Estimated by a model fitted to DFT

Crystal  Functional  Remark  W_sep [J m⁻²]
Sn (100) (I41/amd) on top of YCuO2 (11-22) (P63/mmc)  ML-r2SCAN+rVV10  this method failed a lab check: work of separation  0.84
ZrGe2 (010) (Cmcm) on top of PbTe (110) (Fm-3m)  ML-r2SCAN+rVV10  this method failed a lab check: work of separation  1.15
TeO2 (110) (P41212) on top of SiO2 (100) (P41212)  ML-r2SCAN+rVV10  -  2.45
Pt (100) (Fm-3m) on top of BaTiO3 (100) (Amm2)  ML-r2SCAN+rVV10  this method failed a lab check: work of separation  2.14
P63/mcm Hf5Si3(10-11) on Pmn21 WTe2(001)  ML-r2SCAN+rVV10  -  1.26
Mo3Si (100) (Pm-3n) on top of Nb3S4 (10-10) (P63/m)  ML-r2SCAN+rVV10  -  2.43
Nb3Te (110) (Pm-3n) on top of PrCd (110) (Pm-3m)  ML-r2SCAN+rVV10  -  2.88
P4/nmm NdOCl(001) on F-43m GaP(100)  ML-r2SCAN+rVV10  -  0.48
YB2 (10-11) (P6/mmm) on top of ZrSi (010) (Cmcm)  ML-r2SCAN+rVV10  -  2.41
SrGa4 (101) (I4/mmm) on top of Ge2Sb2Te5 (0001) (P-3m1)  ML-r2SCAN+rVV10  this method failed a lab check: work of separation  0.82
Re (10-10) (P63/mmc) on top of In (110) (I4/mmm)  ML-r2SCAN+rVV10  -  2.8
IrGe4 (10-11) (P3121) on top of TaB (010) (Cmcm)  ML-r2SCAN+rVV10  -  4.01
AgBr (100) (Fm-3m) on top of LiF (100) (Fm-3m)  ML-r2SCAN+rVV10  -  0.3
Nb2B3 (010) (Cmcm) on top of CdSe (110) (F-43m)  ML-r2SCAN+rVV10  this method failed a lab check: work of separation  2.09
Nb3B4 (101) (Immm) on top of V3Si (110) (Pm-3n)  ML-r2SCAN+rVV10  -  5.48
W (111) (Pm-3n) on top of Pr2O2S (0001) (P-3m1)  ML-r2SCAN+rVV10  this method failed a lab check: work of separation  2.61
P213 CoSi(100) on Pm-3m RbMnF3(100)  ML-r2SCAN+rVV10  this method failed a lab check: work of separation  1.17
HoHg (100) (Pm-3m) on top of NbRu (101) (P4/mmm)  ML-r2SCAN+rVV10  -  3.28
MgPd (110) (Pm-3m) on top of AlTi4N3 (0001) (P63/mmc)  ML-r2SCAN+rVV10  -  3.62
Pt2Ge3 (100) (Pnma) on top of Mg (10-11) (P63/mmc)  ML-r2SCAN+rVV10  -  2.31
InSbS3 (001) (Pnma) on top of InGaSb2 (100) (P-4m2) [zincblende (110)]  ML-r2SCAN+rVV10  -  0.28
TmMg (100) (Pm-3m) on top of YSi2 (10-10) (P6/mmm)  ML-r2SCAN+rVV10  -  2.86
P4/nmm LaCuOS(102) on P4/nmm SnO(001)  ML-r2SCAN+rVV10  -  0.56
Pm-3m MgAu(110) on Imm2 Cu2SnTe3(010)  ML-r2SCAN+rVV10  -  0.85
Cr3C2 (001) (Pnma) on top of Pt (100) (Fm-3m)  ML-r2SCAN+rVV10  -  5.64
Pt3Ge (112) (I4/mcm) on top of ScPd3 (110) (Pm-3m)  ML-r2SCAN+rVV10  -  3.59
ScB2 (10-11) (P6/mmm) on top of Fe3Al2Si4 (001) (Cmcm)  ML-r2SCAN+rVV10  -  3.64
Na2S (111) (Fm-3m) on top of BeTe (110) (F-43m)  ML-r2SCAN+rVV10  -  0.25
WN (10-10) (P-6m2) on top of Tm (10-11) (P63/mmc)  ML-r2SCAN+rVV10  -  3.75
Os (10-10) (P63/mmc) on top of ZrSi2 (010) (Cmcm)  ML-r2SCAN+rVV10  -  4.83
AlGaAs2 (112) (P-4m2) [zincblende (110)] on top of CdS (100) (F-43m)  ML-r2SCAN+rVV10  -  0.79
Ta2N (11-2-1) (P-31m) on top of Co2MnSn (110) (Fm-3m)  ML-r2SCAN+rVV10  -  3.83